About these data: all values are estimated by a machine-learned model of the named method and are neither calculated nor measured. Some random noise has been added.

This section concerns the Pt2Si/SiGe(110) heterointerface hosting the C-on-Si substitution (remark: an idealized interface), whose best-site segregation energy (interface minus semiconductor interior) in surrogate r2SCAN is 0.77 eV.
If you need the segregation energy per atom (most stable interface position minus a position inside the semiconductor) for interstitial Zr at the interface that Ge(110) forms with Sr5Ge3 (remark: an idealized interface), surrogate r2SCAN gives -2.30 eV.
For a single Al interstitial at an interface site in the amorphous Ti0.6Zn0.4O1.6/SiGe(001) stack (remark: an idealized interface; a learned potential made the glass), we find the surrogate r2SCAN segregation energy to be -5.0 eV.
In the case of C at a site normally held by Si at the interface that Si(111) forms with YGe (remark: an idealized interface), the energy of segregation (dopant at the optimal interface site minus dopant in the semiconductor) from surrogate r2SCAN is -0.6 eV.
